compound, space group, system, functional, remark, result
Rb2MoO4, C2/m, -, ML-r²SCAN+rVV10, -, shear modulus 12 GPa
RbZn4(BO3)3, P2/c, -, ML-r2SCAN, -, static dielectric constant 7
SiGe (100) covered by TaPt3, -, -, ML-r²SCAN with HSE06 band edges, this method failed a lab check, electron barrier 0.7 eV
ML ZrSe3 in contact with Nb (110), -, -, ML-r²SCAN+rVV10, -, unrelaxed work of separation 4.2 J/m²
nickel zirconium telluride (NiZrTe2), P-3m1, "neutral vacant Te site (Vac_Te), Te-rich", ML-r2SCAN, -, formation energy 3.0 eV
lutetium lithium sulfide (LuLiS2), Pnma, "neutral vacant Li site (Vac_Li), Li-rich", ML-r2SCAN, -, formation energy 3.5 eV
CaHf2TiSi3Ru8, I4/mmm, -, ML-r2SCAN, -, plasma energy in r2SCAN 3.9 eV
Hg3TiO2F6, R-3m, -, ML-HSE06, -, predicted band gap 2.8 eV
amorphous Si56Al44 oxynitride with 29% N, -, -, an ML model of a learned potential, -, density 2.7 g/cm³
Zr(0001) on Al-ended LiAlO2(101) (γ-LiAlO2 structure), -, -, ML-r²SCAN+rVV10 with HSE06 band edges, -, electron barrier 2.4 eV
thallium tin sulfide (Tl2Sn2S3), C2/c, (11-1) surface plane, ML-r²SCAN+rVV10, -, surface energy 0.3 J/m²
amorphous Si73P14Ca13 oxide, -, -, ML-r²SCAN with HSE06's shift, a learned potential made the glass; this method failed a lab check, predicted Tauc gap 7.2 eV
Al2GeS5, Cmcm, -, ML-r2SCAN, -, electronic permittivity by r2SCAN 5.9
Au4MoO5, I-4, -, ML-r²SCAN+U, without LO-TO splitting, highest zone-center phonon 885 cm⁻¹
"Hg0.125Zn0.5625Cd0.3125Se0.4375Te0.5625/In0.25Al0.75As0.375Sb0.625, (110) orientation, at the in-plane lattice constant of ZnTe", -, -, ML-HSE06 with spin–orbit coupling, this method failed a lab check, electron barrier from the first layer into the second 0.6 eV
Sn, I41/amd, dilute Pd impurity, ML-r2SCAN, -, heat of solution from its element -0.5 eV
C4H8ClLiO2 (110), P212121, -, ML-r2SCAN, -, ionization energy 6.5 eV
amorphous B69Ti31 oxide, -, -, ML-r2SCAN, a learned potential made the glass, static dielectric constant 8
ordered ZnTe0.5S0.5, I-42d, S on the Zn site (S_Zn), ML-HSE06, further charges may be stable, transition level above valence band (+1/0) 0.4 eV
monolayer GaTe on Ni(111), -, -, ML-r²SCAN+rVV10 with HSE06 band edges, this method failed a lab check, electron barrier 0.7 eV
lutetium nickel iodide (Lu2Ni2I), P63/mmc, (10-10) surface plane, ML-r2SCAN, -, work function 3.6 eV
lanthanum nickel phosphide (La2Ni12P5), P21/m, (101) surface plane, ML-r2SCAN, -, adsorption energy of Cl by r2SCAN -2.3 eV
francium gold bromide (FrAuBr3), I4/mmm, -, ML-r²SCAN and r²SCAN+rVV10, -, static dielectric constant 17
glassy Ti18.5B17.8O63.7, -, -, ML-r²SCAN+rVV10, a learned potential made the glass, density 3.0 g/cm³
Ba4MnNb3O12, P4/mmm, (001) surface, ML-r2SCAN, -, surface energy 1.0 J/m²
ordered Sr2PrAl0.5In0.5Te5, Cmc21, "Te interstitial migration, path: the easiest", ML-HSE06 on a learned potential's paths, -, migration barrier 0.4 eV
cesium gadolinium zinc telluride (CsGdZnTe3), Cmcm, at 300 K, ML-r²SCAN+rVV10, -, isotopically pure lattice thermal conductivity 1.1 W/(m K)
amorphous Al28As9Se63, -, -, ML-r²SCAN with HSE06's shift, a learned potential made the glass; this method failed a lab check, predicted Tauc gap 2.1 eV
magnesium titanium oxide (Mg2Ti3O8), P63mc, -, ML-HSE06, -, electronic permittivity 4.2
tungsten sulfide (WS2), P63/mmc, F on the S site (F_S), "an ML model of the study of a defect (r²SCAN+rVV10, against HSE06's band edges)", further charges may be stable, "defect's formation energy in mid-gap, under the growth that favours it 1.8 eV"
La2RhSi3, P63/mmc, (10-10) surface, ML-r2SCAN, -, work function 2.6 eV
ordered Ba2Sr0.5Ca0.5WO6, C2/m, -, ML-r²SCAN+U, -, formation energy -3.0 eV per atom